Machine-learning estimates, not calculations

The Nb<sub>Ga</sub>-Nb<sub>Ga</sub> complex in monoclinic gallium oxide was studied in surrogate HSE, where its binding energy (positive if they attract) (Fermi level at the host's own trapped hole's level) equals -1.2 eV.